Surrogate-model predictions

| crystal | symmetry | system | functional | remark | result |
|---|---|---|---|---|---|
| rutile TiO2 | - | nearest-neighbor pair of a beryllium atom at an interstitial site and chlorine on the oxygen site | ML-HSE06 | shallow levels aren't counted | transition level for +3/+2 relative to the VBM 3.14 eV |
| 4H-SiC | P63mc | S on C's site next to interstitial Ni | ML-predicted HSE06 | shallow levels aren't counted | ε(+1/0) referenced to the valence band edge 2.62 eV |
| wurtzite BeO | - | Ga_Be-Na_Be pair | ML-HSE06 | shallow levels aren't counted | -2/-4 level relative to the VBM 9.48 eV |
| β-Si3N4 | - | nearest-neighbour pair of one In atom in place of a host Si atom and one Fe atom in an interstitial position | ML-HSE06 | shallow levels aren't counted | E(+2/+1) − E_VBM 0.46 eV |
| orthorhombic Si2N2O | - | potassium interstitial beside a missing nitrogen atom | ML-estimated HSE06 | shallow levels aren't counted | 0/-1 level relative to the VBM 5.2 eV |
| ferroelectric orthorhombic HfO2 | - | Ni at an interstitial site as a nearest neighbour of S occupying one O site | estimated HSE06 | shallow levels aren't counted | transition level above valence band (+6/+4) 0.94 eV |
| cubic GaAs | - | boron at a gallium site paired with substitutional strontium on the gallium sublattice | estimated HSE06 | shallow levels aren't counted | 0/-1 level, VBM-referenced 0.23 eV |
| hexagonal La2O3 | P-3m1 | Re on La's site next to interstitial Cr | surrogate HSE06 | shallow levels aren't counted | energy of the +6/+5 transition above the valence band top 1.35 eV |
| rutile SnO2 | - | In_Sn-Na_Sn complex | ML-HSE06 | shallow levels aren't counted | position of the -1/-2 level above the VBM 1.27 eV |
| wurtzite AlN | - | complex of a La atom occupying an Al site and W substituting for Al | surrogate HSE06 | shallow levels aren't counted | 0/-1 level relative to the VBM 4.79 eV |
| monoclinic ZrO2 | - | first-neighbour pair formed by Nb substituting for Zr and one W atom in place of a host Zr atom | estimated HSE06 | shallow levels aren't counted | ε(+1/0) above the valence band maximum 3.78 eV |
| bixbyite In2O3 | - | nearest-neighbor pair of a Ca_In substitution and an aluminum atom occupying an indium site | ML-estimated HSE06 | shallow levels aren't counted | position of the 0/-1 level above the VBM 0.99 eV |
| tetragonal SrTiO3 | I4/mcm | Re on Sr's site next to a vacancy of Sr | ML-predicted HSE06 | shallow levels aren't counted | thermodynamic +1/0 level above the valence band 1.9 eV |
| θ-Al2O3 | - | Zr replacing an Al atom beside Sr at an Al site | estimated HSE06 | shallow levels aren't counted | +2/+1 ionization level above the VBM 0.35 eV |
| HfZrO4 | Pc | Ge substituting for Zr in the first coordination shell of a single Fe atom replacing Hf, an ordered alloy | surrogate HSE06 | shallow levels aren't counted | transition level above valence band (-1/-2) 3.27 eV |
| silicon | - | nearest-neighbor pair of substitutional Pd on the Si sublattice and Ni in place of one Si atom | surrogate HSE06 | shallow levels aren't counted | thermodynamic charge transition level (0/-1) from the valence band 0.83 eV |
| alpha-quartz SiO2 | - | extra, interstitial nitrogen atom next to an oxygen atom at an interstitial site | surrogate HSE06 | shallow levels aren't counted | transition level above valence band (-1/-3) 6.21 eV |
| wurtzite ZnO | P63mc | single In atom replacing Zn in the first coordination shell of Sb substituting for Zn | ML-predicted HSE06 | shallow levels aren't counted | +4/+3 ionization level above the VBM 1.08 eV |
| InGaZnO4 | P2/m | V_Zn-Be_i complex, an ordered alloy | surrogate HSE06 | shallow levels aren't counted | ε(+2/+1) referenced to the valence band edge 0.22 eV |
| cubic Y2O3 | - | C on O's site next to interstitial C | ML-estimated HSE06 | shallow levels aren't counted | ε(+8/+6) referenced to the valence band edge 0.76 eV |
| zircon-type ZrSiO4 | - | 1NN complex of the F_i defect with one Cd atom in place of a host Si atom | ML-predicted HSE06 | shallow levels aren't counted | thermodynamic +1/0 level above the valence band 0.6 eV |
| bixbyite Sc2O3 | - | Ba occupying one Sc site with a vacant O site as its nearest neighbour | estimated HSE06 | shallow levels aren't counted | position of the +1/0 level above the VBM 3.97 eV |
| zinc-blende ZnSe | - | first-neighbour pair formed by Lu occupying one Zn site and a single Lu atom replacing Zn | ML-HSE06 | shallow levels aren't counted | ε(+2/+1) referenced to the valence band edge 2.28 eV |
| cubic BAs | F-43m | substitutional Cd on the B site immediately neighbouring a single Sr atom replacing B | ML-HSE06 | shallow levels aren't counted | thermodynamic charge transition level (+1/0) from the valence band 0.27 eV |